Estimates, from a fitted model

# ML-estimated Hill shear modulus [gigapascals]; ML-estimated average atomic volume [Å³]; ML-estimated elastic modulus E [GPa]; ML-estimated energy of formation [eV/atom]
ZnTiNi2P2 (F-43m, No. 216), 71, 13.20, 189, -0.76
Ce0.99Gd0.01O2, 80, 13.25, 221, -3.81
LiO4SiLu, 65, 11.37, 164, -3.35
V1.7Nb0.3Al20.2, 47, 16.63, 125, -0.14
PbS0.9Se0.1O4, 21, 13.66, 53, -1.53
BaCsF3, 16, 23.5, 42.0, -3.64
Na2EuSi0.99Se0.01O4, 38, 13.82, 95, -2.86
HoAs2Ir (Immm, No. 71), 53, 18.77, 137, -0.95
SrY2Fe2O7, 73, 12.33, 189, -2.92
Mg3Nb5B (P6_3/mcm, No. 193), 66, 17.51, 169, -0.16
Ti2In2GaHO9, 66, 10.95, 180, -2.41
Br3O7, 11, 16.33, 27.9, 0.03
Sm2Zn3Cu9As7 (P-6), 40, 16.32, 104, -0.43
NiRuBr6, 10, 26.8, 25.5, -0.51
LaB2, 100, 14.05, 237, -0.55
NdTa2Si2C (P4/mmm, No. 123), 100, 16.63, 246, -0.67